A fitted model's guesses for known or invented materials (not calculations)

Within ML-r²SCAN, glassy Y₀.₄₃Al₀.₄₃Si₀.₁₄O₁.₅₇ (remark: a learned potential made the glass) is found to have an energy of formation (E_form) of -3.4 eV per atom.
Cu12 Nb2 Pb3 Si2 Ti3 (Cm, No. 8) was studied in ML-GGA-PBEsol, where its estimated E_gap equals 0.0 eV.
Within ML-r²SCAN, Ir4 Li1 Sc1 (F4̄3m, No. 216) is found to have a plasma energy ħω_p of 3.9 eV.
Within ML-r2SCAN+rVV10, Fm-3m SrO(100) on F-43m CdS(110) (remark: this method failed a lab check) is found to have an interface separation energy of 0.6 J/m^2.
the interface of KTaO₃ with SrZrO₃, pseudomorphic on Ba₀.₅Pb₀.₅Hf₀.₂₅Ti₀.₇₅O₃(001) was studied in an ML model of a dielectric-dependent hybrid + spin-orbit coupling (remark: this method failed a lab check), where its conduction band offset of SrZrO₃ with respect to KTaO₃ equals 1.9 eV.
Within ML-r²SCAN, W with Pd in solid solution (550 K) is found to have a ΔG_seg at grain boundaries of -1.5 eV.
The (001) surface of Bi1 Co1 Si2 (P4/nmm, No. 129) was studied in ML-r²SCAN, where its work function Φ equals 4.1 eV.
Within ML-r²SCAN, amorphous Zr81Si14Ti5 (remark: a learned potential made the glass; the modulus is about 15% above a fully relaxed glass's) is found to have an E of 86 GPa.